1. Pd3Ti4Al in P6_3/mmc: ML-DFT (r2SCAN) mean linear thermal expansion at 300 K 10 ppm/K
2. Se14H10Br2O in P-1: ML-r²SCAN+rVV10 bulk modulus 12 GPa